ML estimates for possibly hypothetical materials (not first-principles results).

Cu13Zn3Ge2 in P-6m2, #187, (10-11) surface by ML-RPBE => RPBE-calculated chlorine adsorption energy ΔE_Cl* -0.93 eV